crystal & space group & case & functional & remark & formation energy E$_f$ of the defect with charge 0 for a Fermi level at the top of the valence band [eV] \\
\hline
ordered CdGe$_{0.5}$Si$_{0.5}$As$_2$ & I-4 & Si on the Ge site, in the growth environment that most promotes this defect & ML-r2SCAN+rVV10 with HSE06 band edges & further charges may be stable & 0.00 \\
KLi$_2$Ca$_5$LaSb$_6$ & P-3m1 & La vacancy defect, in the growth environment that most promotes this defect & ML-r2SCAN with HSE06 band edges & further charges may be stable & 2.71 \\
RbTmO$_2$ & R-3m & substitutional Cl on the O site, in the growth environment that most promotes this defect & ML-r2SCAN with HSE06 band edges & further charges may be stable & 4.59 \\
gallium nitride & F-43m & substitutional P on the N site, in the growth environment that most promotes this defect & ML-r2SCAN with HSE06 band edges & further charges may be stable & 2.58 \\